Estimates from a network trained on simulations for materials that may not exist (not simulated directly)

Li₂CaMg₂Sn₂ (R3̄m, No. 166) / ML-r²SCAN shifted to the HSE06 gap / zero-frequency electronic refractive index: 3.96
Na₃Mg₂AsO₆ (C2/m, No. 12) / ML-r²SCAN shifted to the HSE06 gap / zero-frequency electronic refractive index: 1.70